Properties predicted by machine learning for known or invented materials (not simulated directly).

Calculations on cubic ZnS(110) contacted by PdCoO2(01-12) with ML-r2SCAN+rVV10 with HSE06 band edges (remark: this method failed a lab check) yield a hole injection barrier of 1.72 eV. Calculations on CaTiO3(010) contacted by NbP(001) with ML-r2SCAN+rVV10 with HSE06 band edges (remark: this method failed a lab check) yield a hole injection barrier of 3.52 eV. Calculations on As2Se3(010) contacted by PtAl(111) with ML-r2SCAN+rVV10 with HSE06 band edges (remark: this method failed a lab check) yield a hole injection barrier of 0.85 eV. With ML-r2SCAN+rVV10 with HSE06 band edges, we obtain for InGaAs2(100) [zincblende (110)] contacted by Ni3Si(110) (remark: this method failed a lab check) a hole injection barrier of 0.48 eV. Calculations on YTaO4(001) contacted by TiAl3(112) with ML-r2SCAN+rVV10 with HSE06 band edges (remark: this method failed a lab check) yield a hole injection barrier of 4.55 eV. With ML-r2SCAN+rVV10 with HSE06 band edges, we obtain for P63/mcm Hf5Ge3(10-10) on P42/mnm FeGa3(111), fit 2 (remark: this method failed a lab check) a hole injection barrier of 0.51 eV. Calculations on P-3m1 Ta2C(01-11) on F-43m AlN(111)A with ML-r2SCAN+rVV10 with HSE06 band edges (remark: this method failed a lab check) yield a hole injection barrier of 3.17 eV. Calculations on F-43m NiMnSb(110) on F-43m BeTe(110) with ML-r2SCAN+rVV10 with HSE06 band edges (remark: this method failed a lab check) yield a hole injection barrier of 1.05 eV. Calculations on Fm-3m HoS(100) on P-4m2 Si3Ge(112) [diamond structure (110)] with ML-r2SCAN+rVV10 with HSE06 band edges (remark: this method failed a lab check; 4f levels left out) yield a hole injection barrier of 0.11 eV. Calculations on CdTe(110) contacted by ZrS(001) with ML-r2SCAN+rVV10 with HSE06 band edges (remark: this method failed a lab check) yield a hole injection barrier of 1.25 eV. Calculations on MgS(100) contacted by W2B(001) with ML-r2SCAN+rVV10 with HSE06 band edges (remark: this method failed a lab check) yield a hole injection barrier of 3.37 eV. With ML-r2SCAN+rVV10 with HSE06 band edges, we obtain for CdSiAs2(101) contacted by Cr2AlC(0001) (remark: this method failed a lab check) a hole injection barrier of 0.60 eV. With ML-r2SCAN+rVV10 with HSE06 band edges, we obtain for SrTiO3(110) contacted by PdAs2(111) (remark: this method failed a lab check) a hole injection barrier of 3.01 eV. With ML-r2SCAN+rVV10 with HSE06 band edges, we obtain for Lu2Si2O7(110) contacted by Ta(100) (remark: this method failed a lab check) a hole injection barrier of 5.20 eV. With ML-r2SCAN+rVV10 with HSE06 band edges, we obtain for InSe(0001) (P-6m2) contacted by Y2C(0001) (remark: this method failed a lab check) a hole injection barrier of 0.57 eV. With ML-r2SCAN+rVV10 with HSE06 band edges, we obtain for Lu2SiO5(20-1) contacted by SrPd5(0001) (remark: this method failed a lab check) a hole injection barrier of 3.67 eV. Calculations on Sb2S3(100) contacted by NbIr3(100) with ML-r2SCAN+rVV10 with HSE06 band edges (remark: this method failed a lab check) yield a hole injection barrier of 0.76 eV. With ML-r2SCAN+rVV10 with HSE06 band edges, we obtain for trigonal Si3N4(10-10) contacted by Zr5Al3C(10-10) (remark: this method failed a lab check) a hole injection barrier of 2.66 eV. With ML-r2SCAN+rVV10 with HSE06 band edges, we obtain for MgCN2(11-20) contacted by Sm(0001) (remark: this method failed a lab check; 4f levels left out) a hole injection barrier of 3.71 eV. With ML-r2SCAN+rVV10 with HSE06 band edges, we obtain for MgO(100) contacted by Zr2Ni(110) (remark: this method failed a lab check) a hole injection barrier of 4.65 eV. With ML-r2SCAN+rVV10 with HSE06 band edges, we obtain for CuSbS2(001) contacted by Ni2Si(100) (remark: this method failed a lab check) a hole injection barrier of 0.91 eV. With ML-r2SCAN+rVV10 with HSE06 band edges, we obtain for NaBiO3(0001) contacted by Ta(110) (remark: this method failed a lab check) a hole injection barrier of 3.15 eV. Calculations on GeS(001) contacted by Zr(10-11) with ML-r2SCAN+rVV10 with HSE06 band edges (remark: this method failed a lab check) yield a hole injection barrier of 0.83 eV. Calculations on BaSiF6(11-20) contacted by CuS(0001) with ML-r2SCAN+rVV10 with HSE06 band edges (remark: this method failed a lab check) yield a hole injection barrier of 6.70 eV. Calculations on hexagonal MoTe2(0001) contacted by NiSb2(110) with ML-r2SCAN+rVV10 with HSE06 band edges (remark: this method failed a lab check) yield a hole injection barrier of 0.66 eV. Calculations on InGaSb2(001) [zincblende (100)] contacted by Ta2Ni(211) with ML-r2SCAN+rVV10 with HSE06 band edges (remark: this method failed a lab check) yield a hole injection barrier of -0.03 eV. Calculations on LuNbO4(110) contacted by TaIr3(100) with ML-r2SCAN+rVV10 with HSE06 band edges (remark: this method failed a lab check) yield a hole injection barrier of 3.93 eV. Calculations on cubic C(111) contacted by Ta3S2(010), fit 2 with ML-r2SCAN+rVV10 with HSE06 band edges (remark: this method failed a lab check) yield a hole injection barrier of 1.54 eV. With ML-r2SCAN+rVV10 with HSE06 band edges, we obtain for Cmcm ScSi(010) on Pnma LaFeO3(100) (remark: this method failed a lab check) a hole injection barrier of 2.72 eV. Calculations on P42/n Nb3Si(100) on I4/mmm Ca4Bi2O(001) with ML-r2SCAN+rVV10 with HSE06 band edges (remark: this method failed a lab check) yield a hole injection barrier of 0.41 eV. Calculations on AlInAs2(112) [zincblende (110)] contacted by monoclinic MoO2(010) with ML-r2SCAN+rVV10 with HSE06 band edges (remark: this method failed a lab check) yield a hole injection barrier of 0.62 eV. Calculations on Bi2O2Se(103) contacted by Cu(100) with ML-r2SCAN+rVV10 with HSE06 band edges (remark: this method failed a lab check) yield a hole injection barrier of 1.40 eV.